## In10Pb6S21 [C2/m]
ML-DFT-HSE06 results
predicted band gap: 1.7 eV

## Pu2Tl3NaSe6 [C2/m]
ML-HSE06+D3 results
predicted band gap: 0.7 eV

## Rb3SbI2O2F6 [Pmmm]
ML-evGW0 results
predicted band gap: 6.0 eV

## SnTa2Sr3Ba3N4 [P1]
ML-G0W0 with spin-orbit coupling results
predicted band gap: 0.9 eV

## Al4MnZnSe8 [P-4]
ML-DFT-HSE06 results
predicted band gap: 3.4 eV

## vanadium oxyphosphate [P4/nmm]
ML-DFT-HSE06 results
predicted band gap: 3.1 eV

## AlNaCs2Sb2 [Ibam]
ML-DFT-HSE06 results
predicted band gap: 1.6 eV

## Al2SbP [Pna21]
ML-DFT-HSE06 results
predicted band gap: 2.0 eV

## KAgCdS2 [P2/c]
ML-DFT-HSE06 results
predicted band gap: 2.8 eV

## AlIn15Li16Te24S8 [P1]
ML-DFT-HSE06 results
predicted band gap: 2.2 eV

## Mn2VF8 [I-42m]
ML-DFT-HSE06 results
predicted band gap: 1.9 eV

## SnScF7 [Cmcm]
ML-DFT-HSE06 results
predicted band gap: 7.2 eV

## C4H6O2S4 [P-1]
ML-DFT-HSE06 results
predicted band gap: 3.6 eV

## Cu2IrO4 [P-1]
ML-DFT-HSE06 results
predicted band gap: 0.7 eV

## Cu2Ir9Fe [P4/mmm]
ML-DFT-HSE06 results
predicted band gap: 0.0 eV

## SnIn2Se4 [Cc]
ML-DFT-HSE06 results
predicted band gap: 1.7 eV

## Cu2CaRaP2 [Cmmm]
ML-DFT-HSE06 results
predicted band gap: 0.0 eV

## CrNa2KO4 [I222]
ML-DFT-HSE06 results
predicted band gap: 2.4 eV

## Ba2La2CdSbF9 [P4/mmm]
ML-DFT-HSE06 results
predicted band gap: 1.3 eV

## NbTiAgO5 [Pnma]
ML-DFT-HSE06 results
predicted band gap: 3.5 eV

## Mg4As6O19 [I23]
ML-HSEsol results
predicted band gap: 4.2 eV

## OsK2Br2F4 [C2/m]
ML-DFT-HSE06 results
predicted band gap: 2.2 eV

## Y36W5TeO72 [P-1]
ML-DFT-HSE06 results
predicted band gap: 4.4 eV

## KPaAs2O8 [P-3]
ML-DFT-HSE06 results
predicted band gap: 4.7 eV

## HfMg7In3Co4Pt4O21 [P-1]
ML-DFT-HSE06 results
predicted band gap: 1.6 eV

## GaBa2Se2Br7Cl [P4bm]
ML-DFT-HSE06 results
predicted band gap: 2.2 eV

## Ac3GaTe6 [P21212]
ML-DD-RSH-CAM with spin-orbit coupling results
predicted band gap: 1.0 eV

## IrB6O12 [R-3]
ML-DFT-HSE06 results
predicted band gap: 2.0 eV

## Li3NaK2As2 [Pm]
ML-DFT-HSE06 results
predicted band gap: 1.2 eV

## Hf2Sn5Si3O15 [Pmm2]
ML-DFT-HSE06 results
predicted band gap: 3.0 eV

## Zn2Lu2O7 [P1]
ML-DFT-HSE06 results
predicted band gap: 4.0 eV

## YAs5O14 [Pnma]
ML-DD-r²SCANH with spin-orbit coupling results
predicted band gap: 5.4 eV